Neural-network predictions for real and hypothetical materials (not first-principles results).

P6₃/mmc MoTe₂(0001)/Immm RbO(011) heterojunction
functional: ML-r2SCAN+rVV10 with HSE06 band edges
VBM of the film relative to the substrate: -0.1 eV

R3̄c Ga₂O₃(0001) with an I4/mmm VNi₃(001) overlayer
functional: ML-r2SCAN+rVV10 with HSE06 band edges
remark: this method failed a lab check
n-type barrier height: 0.7 eV

NbZrMgSi₂ (C2/m, monoclinic)
functional: ML-r2SCAN meta-GGA
bulk modulus B0: 128 GPa

PbHfO₃/BaSnO₃ heterostructure (substrate: Ba₀.₅Pb₀.₅HfO₃(001))
functional: an ML model of a dielectric-dependent hybrid + SOC
remark: this method failed a lab check
CBM of the second layer relative to the first layer: -1.7 eV